Surrogate-model predictions

Q: What does surrogate HSE06 give for a nearest-neighbor pair of substitutional F on the O sublattice and C substituting for Ga in β-Ga2O3?
A: The equilibrium binding energy at mid-gap is 0.42 eV.

Task: estimate the ML-predicted HSE06 result for As on Si's site next to Sc on Si's site in diamond cubic Si (Fd-3m).
Answer: defect-pair binding energy for As_Si(+1) + Sc_Si(-1) → As_Si–Sc_Si(0) 0.96 eV